{"compound": "Ti₄O₅(001) deposited on YPO₄(100), lattice match 2", "method": "ML-r2SCAN+rVV10 with HSE06 band edges", "remark": "this method failed a lab check", "n-type Schottky barrier [eV]": 2.27}
{"compound": "Au(111) deposited on YScO₃(001), lattice match 2", "method": "ML-r2SCAN+rVV10 with HSE06 band edges", "remark": "this method failed a lab check", "n-type Schottky barrier [eV]": 3.95}
{"compound": "Cmc21 WP2(010) on P-421m BaSe3(100)", "method": "ML-r2SCAN+rVV10 with HSE06 band edges", "remark": "this method failed a lab check", "n-type Schottky barrier [eV]": 0.86}
{"compound": "P63/mmc Be(0001) on Fddd Sc2Te3(001)", "method": "ML-r2SCAN+rVV10 with HSE06 band edges", "remark": "this method failed a lab check", "n-type Schottky barrier [eV]": 0.22}
{"compound": "Fm-3m HfN(100) on C2/m Sc2Si2O7(110)", "method": "ML-r2SCAN+rVV10 with HSE06 band edges", "remark": "this method failed a lab check", "n-type Schottky barrier [eV]": 0.96}
{"compound": "Fm-3m CoSi2(111) on P-3m1 SrMg2Sb2(10-11)", "method": "ML-r2SCAN+rVV10 with HSE06 band edges", "remark": "this method failed a lab check", "n-type Schottky barrier [eV]": 0.73}
{"compound": "Au(111) deposited on Cd₂GeAs₄(100)", "method": "ML-r2SCAN+rVV10 with HSE06 band edges", "remark": "this method failed a lab check", "n-type Schottky barrier [eV]": 0.59}
{"compound": "WSi₂(101) deposited on tetragonal BaTiO₃(100)", "method": "ML-r2SCAN+rVV10 with HSE06 band edges", "remark": "this method failed a lab check", "n-type Schottky barrier [eV]": 0.17}
{"compound": "Tc(0001) deposited on zinc-blende BN(110)", "method": "ML-r2SCAN+rVV10 with HSE06 band edges", "remark": "this method failed a lab check", "n-type Schottky barrier [eV]": 3.08}
{"compound": "TaB₂(101̄2) deposited on GeSe(100)", "method": "ML-r2SCAN+rVV10 with HSE06 band edges", "remark": "this method failed a lab check", "n-type Schottky barrier [eV]": 0.34}
{"compound": "Cs(100) deposited on SrCN₂(011̄2)", "method": "ML-r2SCAN+rVV10 with HSE06 band edges", "remark": "this method failed a lab check", "n-type Schottky barrier [eV]": 0.64}
{"compound": "P-6m2 TaN(11-20) on Pnma SrSnO3(001)", "method": "ML-r2SCAN+rVV10 with HSE06 band edges", "remark": "this method failed a lab check", "n-type Schottky barrier [eV]": -0.07}